| Compound | Symmetry | Case | Method | Median speed (heat carriers) [km/s] |
|---|---|---|---|---|
| LaScIrO6 | P-31c | at 300 K | ML-r2SCAN+U | 2.45 |
| Ge2SbPb4I3O9 | P3m1 | at 300 K | ML-r2SCAN+rVV10 | 1.40 |
| SrIn2F8 | C2/m | at 300 K | ML-r2SCAN meta-GGA | 2.45 |
| SnGeO2 | R3m | at 300 K | ML-r2SCAN+rVV10 | 2.31 |
| Hf2CoIrAs2 | Pm | at 300 K | ML-r2SCAN meta-GGA | 2.39 |
| CaGeF6 | R-3 | at 300 K | ML-r2SCAN meta-GGA | 2.47 |
| CdGa2O4 (cadmium gallate) | Fd-3m | at 300 K | ML-r2SCAN+U | 3.13 |
| Ca8Sb5Cl | I-4 | at 300 K | ML-r2SCAN meta-GGA | 2.12 |
| Sr10Mg2Zn3Ge5Se10S15 | P-1 | at 300 K | ML-r2SCAN meta-GGA | 2.13 |
| Ba3Fe3Se6O19 | R-3c | at 300 K | ML-r2SCAN+U | 2.24 |
| La2O2(CN2) (lanthanum dioxymonocyanamide) | P-3m1 | at 300 K | ML-r2SCAN meta-GGA | 2.76 |
| Al3GaP4 | P-43m | at 300 K | ML-r2SCAN meta-GGA | 3.84 |
| LiPa2UO8 | F222 | at 300 K | ML-r2SCAN+U | 2.61 |
| Mn3GeO8 | R-3m | at 300 K | ML-r2SCAN+U+rVV10 | 4.68 |
| Sr2ZnSbN | P2_1/m | at 300 K | ML-r2SCAN+rVV10 | 2.18 |
| Sr3Al2N4 | C2/c | at 300 K | ML-r2SCAN meta-GGA | 3.24 |